## junction between Ba0.5Sr0.5Zr0.25Hf0.75O3 and BiAl0.25Y0.75O3 (substrate: PbZr0.75Ti0.25O3(001))
an ML model of a dielectric-dependent hybrid + SOC results
remark: this method failed a lab check
conduction band offset ΔEc (positive if lower in Ba0.5Sr0.5Zr0.25Hf0.75O3): -1.01 eV

## amorphous B50Fe32Si10Al8 oxide
ML-DFT (r2SCAN) results
remark: a learned potential made the glass
dielectric constant κ (static): 6.30

## junction between In0.25Ga0.75As0.25Sb0.75 and ZnSeTe (56.25% Te) (substrate: InP(001))
ML-HSE06 + SOC results
remark: this method failed a lab check
valence band offset ΔEv (positive if lower in ZnSe0.4375Te0.5625): 1.07 eV

## LiHf6Zr9N10 (C2/m, No. 12)
ML-DFT (r2SCAN) results
average linear thermal expansion coefficient at 300 K: 6.3 ×10⁻⁶ K⁻¹

## amorphous Se10Si7Te83
ML-hybrid DFT (HSE06) results
remark: a learned potential made the glass
estimated bandgap without tail states: 1.27 eV

## ReAu5As4 (Cmc21, No. 36)
ML-r2SCAN+rVV10 results
E_f: 0.12 eV/atom

## LaSi2B3O10 (P63/m, No. 176), native B interstitial (B_i), in the growth that favours it most
ML-r2SCAN with HSE06 band edges results
remark: further charges may be stable
defect formation energy at mid-gap: 3.51 eV

## amorphous As53La31Y16 oxide
ML-DFT (r2SCAN) results
remark: a learned potential made the glass
estimated Eg including tail states: 3.82 eV

## SrMoO4 (I41/a, No. 88), N dopant on an O site (N_O)
ML-r2SCAN with HSE06 band edges results
remark: further charges may be stable
E(+/0) - E_VBM: 2.00 eV

## Ce6PtAs2 (P-6, No. 174), V_As migration, path: the easiest
ML-r2SCAN on a learned potential's paths results
migration energy: 1.45 eV

## junction between InGaP (50% In) and In0.625Al0.1875Ga0.1875P (substrate: Al0.9375Ga0.0625As(001))
ML-HSE06 + SOC results
remark: this method failed a lab check
valence band offset ΔEv (positive if lower in In0.625Al0.1875Ga0.1875P): 0.07 eV

## MgNbZn3Pt (Pmmm, No. 47), neutral Zn-site vacancy (V_Zn), Zn-rich
ML-DFT (r2SCAN) results
E_form: 1.43 eV

## Si0.13Te0.12Se0.75 glass
ML-r2SCAN+rVV10 results
remark: a learned potential made the glass
density: 4.12 g/cm^3

## Rb4ThMo4O16 (C2/c, No. 15), Nb dopant on a Mo site (Nb_Mo), in the growth that favours it most
ML-r2SCAN with HSE06 band edges results
remark: further charges may be stable
defect formation energy at mid-gap: 1.81 eV

## Sc6Zn2BMo3N6 (P-42m, No. 111)
ML-r2SCAN, quasi-harmonic to first order results
mean linear thermal expansion coefficient at 300 K from r2SCAN: 7.3 ×10⁻⁶ K⁻¹

## monolayer BiOCl supported on Mo(111)
ML-r2SCAN+rVV10 with HSE06 band edges results
remark: this method failed a lab check
n-type Schottky barrier: -0.55 eV